ML-DFT (r2SCAN) predicts that GeAl11Au [C2/m] has a lateral contraction ratio ν of 0.35. ML-DFT (r2SCAN) predicts that Ca2VIn8 [P4/mmm] has a lateral contraction ratio ν of 0.26. ML-DFT (r2SCAN) predicts that Ca9Ga4Cu6Sn3Rh4 [I-43m] has a lateral contraction ratio ν of 0.30. ML-DFT (r2SCAN) predicts that Ti5InAl4 [P4/mmm] has a lateral contraction ratio ν of 0.23. ML-DFT (r2SCAN) predicts that Mg6AuSn [Pm-3] has a lateral contraction ratio ν of 0.27. ML-DFT (r2SCAN) predicts that Nb6Rh16Ge7 [Fm-3m] has a lateral contraction ratio ν of 0.33. ML-DFT (r2SCAN) predicts that BaMo3(BO3)4 [P-3] has a lateral contraction ratio ν of 0.32. ML-DFT (r2SCAN) gives Nb2W5Mo5 [C2/m] a lateral contraction ratio ν of 0.30. ML-DFT (r2SCAN) gives Y2NiSi3 [P-1] a lateral contraction ratio ν of 0.23. ML-r²SCAN+rVV10 predicts that ZnB4S7 [C2] has a lateral contraction ratio ν of 0.22. ML-DFT (r2SCAN) gives RbC2S7O6 [P-1] a lateral contraction ratio ν of 0.29. ML-DFT (r2SCAN) predicts that Sr3Ag4Ge4 [Immm] has a lateral contraction ratio ν of 0.29. ML-DFT (r2SCAN) gives Hf2TiC3 [Immm] a lateral contraction ratio ν of 0.20. ML-DFT (r2SCAN) gives Zr6Sb2As [Amm2] a lateral contraction ratio ν of 0.32. ML-DFT (r2SCAN) gives Nd2ZnO4 [I4/mmm] a lateral contraction ratio ν of 0.29. ML-DFT (r2SCAN) predicts that Mg5In2Al [Immm] has a lateral contraction ratio ν of 0.30. ML-DFT (r2SCAN) predicts that YB3O6 [C2/m] has a lateral contraction ratio ν of 0.32. ML-DFT (r2SCAN) gives Ca2ZrZn2H4Os [C2/m] a lateral contraction ratio ν of 0.29. ML-DFT (r2SCAN) gives M-GdNbO4 a lateral contraction ratio ν of 0.32. ML-r²SCAN+U predicts that Ba2VCr2CoO8 [Cmcm] has a lateral contraction ratio ν of 0.28. ML-DFT (r2SCAN) gives ErSnAl [P-62m] a lateral contraction ratio ν of 0.29. ML-DFT (r2SCAN) gives ScSb11Ge [C2/m] a lateral contraction ratio ν of 0.25. ML-DFT (r2SCAN) predicts that MnNb4S8 [P63/mmc] has a lateral contraction ratio ν of 0.22. ML-r²SCAN+rVV10 gives C5H9N2O8Ce [C2221] a lateral contraction ratio ν of 0.36.